Surrogate-model predictions for known or invented materials:

Task: estimate the ML-DFT (r2SCAN) result for glassy Ca₆₇Co₃₃ (at.%) (remark: a learned potential made the glass; the modulus is about 15% above a fully relaxed glass's).
Answer: Young's modulus 24.5 GPa

Q: What does ML-r²SCAN+rVV10 with HSE06 band edges give for Pt(111) in contact with CaO(001)?
A: The electron barrier is 3.37 eV.